Estimates, from a fitted model

ML-estimated band gap [eV]:
Pd<sub>0.02</sub>Ag<sub>0.98</sub>As 0.70
AsInSe<sub>4</sub> 1.80
Na<sub>0.25</sub>K<sub>0.75</sub>ErPO<sub>4</sub>F 7.29
Y8Fe2PtS16 1.12
BaGeOS<sub>2</sub> 3.69
HoH<sub>0.3</sub>O<sub>1.7</sub> 5.29
Ba3Se9Bi4 0.66
AgGaS<sub>4</sub>Zn<sub>2</sub> 2.81